Estimates for ideal, clean interfaces

surrogate r²SCAN+rVV10 predicts that the C2/c GdNbO4(010)/P42/mnm MgH2(100) interface has a work of separation W_sep of 0.94 J/m2.

surrogate r²SCAN+rVV10 gives the P63/mmc Nd(0001)/R-3m Ca2Pt3O8(0001) interface (remark: this method failed a lab check: work of separation) a work of separation W_sep of 4.03 J/m2.

surrogate r²SCAN+rVV10 gives C2/m TiO(20-1) on P63/mcm Y5Si3(10-10) a work of separation W_sep of 1.9 J/m2.

surrogate r²SCAN+rVV10 gives the P6222 TaGe2(10-10)/F-43m ZnTe(110) interface (remark: this method failed a lab check: work of separation) a work of separation W_sep of 1.08 J/m2.

surrogate r²SCAN+rVV10 gives CuAu(101)/rutile-type GeO2(101) (remark: this method failed a lab check: a work of adhesion's change between two substrates) a work of separation W_sep of 1.04 J/m2.

surrogate r²SCAN+rVV10 gives the Cmcm NiB(110)/Fm-3m AgBr(111) interface (remark: this method failed a lab check: work of separation) a work of separation W_sep of 1.26 J/m2.

surrogate r²SCAN+rVV10 gives TiN(001)/B-ended MoB2(0001) (remark: this method has passed no lab check, and failed one on pairs that react) a work of separation W_sep of 2.24 J/m2.

surrogate r²SCAN+rVV10 predicts that the Pm-3m CoAl(110)/Fm-3m PbF2(110) interface (remark: this method failed a lab check: work of separation) has a work of separation W_sep of 1.24 J/m2.

surrogate r²SCAN+rVV10 gives the Pmmn RuB2(110)/F-43m ZnSe(110) interface (remark: this method failed a lab check: work of separation) a work of separation W_sep of 1.33 J/m2.

surrogate r²SCAN+rVV10 gives I-42m Cu2CdGeSe4(001) on I4/mmm XeF2(101) a work of separation W_sep of 0.2 J/m2.

surrogate r²SCAN+rVV10 predicts that the Cmce Ga(100)/Pmmn Ag3Sn(001) interface has a work of separation W_sep of 1.32 J/m2.

surrogate r²SCAN+rVV10 predicts that K(110) on Li2O(110) (antifluorite structure) (remark: this method failed a lab check: a work of adhesion's change between two substrates) has a work of separation W_sep of 0.37 J/m2.